Output of a DFT surrogate for possibly hypothetical materials (not first-principles results)

## film of orthorhombic GeS (100) on rhombohedral CuRhO₂ (112̄0)
ML-r2SCAN+rVV10 results
remark: this method failed a lab check
work of separation per unit area: 1.46 J/m²

## AgLa₂O₂(AsO₄) (C2/c, No. 15)
ML-HSE06 results
predicted electronic band gap: 3.84 eV